# Properties predicted by machine learning for materials that may not exist (not first-principles results)

Nb₃Ir/InP(110)
functional: ML-r2SCAN with HSE06 band edges
remark: this method failed a lab check
Ec − EF at the interface: 0.33 eV

orthorhombic NaNiVO₄ (Imma)
functional: ML-r²SCAN
shear elastic modulus: 55 GPa

FeB-type ZrSi(111) with a Bi(0001) overlayer
functional: ML-r2SCAN+rVV10
remark: this method failed a lab check
interfacial work of separation: 0.90 J m⁻²

monoclinic YbHf₂ZrN₄ (P2/m)
functional: ML-r²SCAN
bulk elastic modulus: 234 GPa

Cs2Sc7Mo9N18 (P4/mmm)
functional: ML-r2SCAN, quasi-harmonic to first order
αV/3 at room temperature (r2SCAN): 7.4 10⁻⁶/K

cubic Ba₂RuH₆ (Fm-3m)
functional: ML-PBE0
E_f: -0.61 eV atom⁻¹

NiAl on Ge(111)
functional: ML-r²SCAN
interfacial energy σ: 1.05 J m⁻²

orthorhombic Sc₂GaN₃ (Cmc2₁), neutral vacancy on the nitrogen sublattice, N-rich growth conditions
functional: ML-r2SCAN+D4
ΔEf: 3.35 eV

hexagonal La₃CoTe (P6₃/m), (21-30) slab
functional: ML-r2SCAN+rVV10
workfunction: 2.77 eV

monoclinic GeC₆P₂H₁₈Cl₄ (P2₁/c), (011) slab
functional: ML-r2SCAN+rVV10
specific surface energy: 0.13 J m⁻²

crystalline La/a-ZrO₂ stack, interfacial oxygen 7 nm⁻²
functional: ML-r²SCAN
remark: a learned potential made the glass
unrelaxed work of separation: 4.14 J m⁻²

hexagonal PdNbSi₄ (P6₄22), (10-12) slab
functional: ML-r²SCAN
workfunction: 4.59 eV

Ba2BiIn3O8 (R3m)
functional: ML-HSE
electronic dielectric constant: 3.97

TaC(100)/single-layer HfSe₂
functional: ML-r2SCAN+rVV10 with HSE06 band edges
remark: this method failed a lab check
Ec − EF at the interface: 0.19 eV

Y8CSe3S4 (R-3m)
functional: ML-GGA-PBEsol
electron-phonon resistivity at 300 K: 35.9 μΩ cm

rhombohedral AcWNi₂ (R-3m), (10-14) slab
functional: ML-GGA-PBEsol
workfunction: 3.28 eV

triclinic Ag₉GaS₆ (P1)
functional: ML-r²SCAN
predicted electronic band gap: 0.61 eV

cubic Fr₂TaCl₆ (Fm-3m)
functional: ML-HSE
predicted electronic band gap: 1.32 eV

GaAsSb (75% Sb)/AlGaAs (93.75% Al) interface, (001) orientation, at the in-plane lattice constant of In₀.₈₇₅Al₀.₁₂₅As
functional: ML-HSE06 with spin–orbit coupling
remark: this method failed a lab check
barrier height for holes going from GaAs₀.₂₅Sb₀.₇₅ to Al₀.₉₃₇₅Ga₀.₀₆₂₅As: 0.78 eV

orthorhombic Fe₃(BO₃)₂ (Pnnm)
functional: ML-HSE
electronic dielectric constant: 3.47

face-centered cubic Pd, P at infinite dilution
functional: ML-r²SCAN
solution enthalpy referenced to the pure solute element: -0.94 eV

tetragonal Ag (I4/mmm), Mo at infinite dilution
functional: ML-r²SCAN
solution enthalpy referenced to the pure solute element: 2.68 eV

triclinic RaSb₂F₁₂ (P-1), (1-11) slab
functional: ML-r2SCAN+rVV10
specific surface energy: 0.25 J m⁻²

I impurity in Ag at T = 550 K
functional: ML-r²SCAN
ΔG_seg at grain boundaries: -0.64 eV